1. a-Se14Si8S78: ML-r2SCAN+D3 (remark: a learned potential made the glass) formation energy E_f -0.10 eV atom⁻¹
2. InxAl1−xP (x = 0.3125)/Si (substrate: Si0.75Ge0.25(001)): ML-HSE06+SOC (remark: this method failed a lab check) valence band offset ΔEv (positive if lower in Si) -0.42 eV